Task: estimate the ML-HSE06 result for amorphous S27Se48Si25 (remark: a learned potential made the glass).
Answer: estimated band gap (tail states excluded) 2.95 eV

Task: estimate the ML-r2SCAN result for a-Si₂₀.₁Sc₁₆.₅O₆₀.₂N₃.₂ (remark: a learned potential made the glass).
Answer: estimated gap with tail states 3.80 eV

Task: estimate the ML-HSE06 result for a-Sr₂₁.₈Si₁₂.₆La₇.₅O₅₈.₂ (remark: a learned potential made the glass).
Answer: estimated gap with tail states 4.94 eV

Q: What does ML-r2SCAN+D3 give for a-SiTeSe (atomic ratio Si:Te:Se = 34:9:57) (remark: a learned potential made the glass)?
A: The estimated band gap (tail states excluded) is 2.18 eV.

Task: estimate the ML-r2SCAN result for a-Ti₃₂.₉Sr₄.₉O₄₅.₄N₁₆.₈ (remark: a learned potential made the glass).
Answer: estimated gap with tail states 2.22 eV

Q: What does ML-HSE06 give for a-Si₂₁.₉Ti₁₄O₄₈.₇N₁₅.₄ (remark: a learned potential made the glass)?
A: The estimated gap with tail states is 3.11 eV.

Q: What does ML-HSE06 give for a-Y₂₂.₅Si₁₈.₄O₃₆N₂₃ (remark: a learned potential made the glass)?
A: The estimated gap with tail states is 4.12 eV.

Task: estimate the ML-r2SCAN result for a-Si₃₃.₇Sr₂.₂O₅₃.₂N₁₀.₉ (remark: a learned potential made the glass).
Answer: estimated gap with tail states 3.75 eV

Task: estimate the ML-r2SCAN+D3 result for a-AlAsSe (atomic ratio Al:As:Se = 6:9:85) (remark: a learned potential made the glass).
Answer: estimated band gap (tail states excluded) 1.54 eV

Task: estimate the ML-HSE06 result for a-SiAsSe (atomic ratio Si:As:Se = 27:14:59) (remark: a learned potential made the glass).
Answer: estimated band gap (tail states excluded) 2.74 eV

Q: What does ML-r2SCAN+D3 give for a-SiAsSe (atomic ratio Si:As:Se = 14:33:53) (remark: a learned potential made the glass)?
A: The estimated band gap (tail states excluded) is 1.88 eV.

Q: What does ML-r2SCAN give for a-Si₁₈.₈Y₁₇.₄O₆₃.₈ (remark: a learned potential made the glass)?
A: The estimated gap with tail states is 4.65 eV.

Task: estimate the ML-HSE06 result for amorphous Ge22Sb15Se45Te18 (remark: a learned potential made the glass).
Answer: estimated band gap (tail states excluded) 1.81 eV

Q: What does ML-HSE06 give for amorphous As51Y49 oxynitride with 40% N (remark: a learned potential made the glass)?
A: The estimated gap with tail states is 3.56 eV.

Q: What does ML-r2SCAN give for amorphous Sr53Ti36Si11 oxide (remark: a learned potential made the glass)?
A: The estimated gap with tail states is 3.58 eV.

Q: What does ML-r2SCAN give for a-Al₂₀.₂Ta₁₀.₈Si₃.₈O₆₅.₁ (remark: a learned potential made the glass)?
A: The estimated gap with tail states is 3.86 eV.